Machine-learning estimates, not calculations

P6222 TaGe2(10-11) grown on P63/mmc Ru(0001) by estimated r2SCAN+rVV10 => work of separation 3.83 J/m²
Fm-3m GeTe(110) on P63/mmc YCuO2(11-20) by estimated r2SCAN+rVV10 => work of separation 0.85 J/m²